Values estimated by a neural network (not calculations)

formula & space group & theory & result \\
\hline
Ba2Zn2FeNi2 & R3m & ML-r²SCAN+rVV10 & plasma frequency ωp 2.6 eV \\
Ag4AuCa2 & R-3m & ML-r²SCAN & plasma frequency ωp 4.9 eV \\
Ti4Fe3Cd2 & I4/mmm & ML-r²SCAN & plasma frequency ωp 3.3 eV \\
Mg8In3 & P-1 & ML-r²SCAN & plasma frequency ωp 5.8 eV \\
CuIrO3 & P-1 & ML-r²SCAN & plasma frequency ωp 0.8 eV \\
Sc4SnOs2Ga & R-3m & ML-r²SCAN & plasma frequency ωp 3.8 eV \\
Ca2NiRuZn & Imm2 & ML-r²SCAN & plasma frequency ωp 4.0 eV \\
DyRuSi2 & P21/m & ML-r²SCAN & plasma frequency ωp 3.8 eV \\
Pd4Cu7Mn & P-1 & ML-r²SCAN & plasma frequency ωp 4.6 eV \\
Er3Pd20As6 & Fm-3m & ML-r²SCAN & plasma frequency ωp 2.7 eV \\
La2GePt & Amm2 & ML-r²SCAN & plasma frequency ωp 2.5 eV \\
Sc2MnPdC & P4/mmm & ML-r²SCAN & plasma frequency ωp 3.5 eV \\
Sr2CuGa7 & P-4m2 & ML-r²SCAN & plasma frequency ωp 4.7 eV \\
ThSn2C & P4/nmm & ML-r²SCAN+rVV10, from the Fermi surface & average plasma frequency 5.2 eV \\
Nb2AlNi3 & R-3m & ML-r²SCAN & plasma frequency ωp 3.5 eV \\
MgZn8Ga6Ag & Immm & ML-r²SCAN & plasma frequency ωp 7.0 eV \\
BeAl10Zn4Ni11 & P-6m2 & ML-r²SCAN & plasma frequency ωp 4.7 eV \\
YCuSn3 & I-4m2 & ML-r²SCAN & plasma frequency ωp 3.8 eV \\
CuPd3O4 & P-4m2 & ML-r²SCAN+U & plasma frequency ωp 1.3 eV \\
Ti9GaNi18Pt & Cmcm & ML-r²SCAN & plasma frequency ωp 2.2 eV \\
Y2Sc6Be5Ag8Rh & P3m1 & ML-r²SCAN & plasma frequency ωp 2.8 eV \\
Cr3Co2Cu3Ni9Sn & Fmmm & ML-r²SCAN & plasma frequency ωp 2.6 eV \\
Tl2Ni2AsO6 & C2/m & ML-r²SCAN+U & plasma frequency ωp 1.9 eV \\
RhCu2Au & I4/mmm & ML-r²SCAN & plasma frequency ωp 4.8 eV \\